Surrogate-model predictions

Q: What does ML-predicted DFT-HSE06 give for Be on In's site next to Sc on In's site in CuAu-I ordered InGaAs2 (P-4m2) (an ordered alloy)?
A: The binding energy (positive if they attract) (between neutral defects) is -0.02 eV.

Q: What does ML-predicted DFT-HSE06 give for a pair made of a zirconium monovacancy and vanadium at an interstitial site in m-O₂Zr (remark: shallow levels aren't counted)?
A: The transition level below conduction band (+3/+2) is 4.54 eV.

Q: What does ML-DFT-HSE06 give for Te on O's site next to a vacancy of O in hexagonal La2O3 (P-3m1) (remark: shallow levels aren't counted)?
A: The transition level above valence band (-2/-4) is 5.25 eV.

Task: estimate the estimated DFT-r2SCAN result for Cd migration by the vacancy mechanism in GaP (F-43m) (zinc-blende, on Ga's site, paired with a vacancy of Ga, charge -4).
Answer: migration barrier 2.11 eV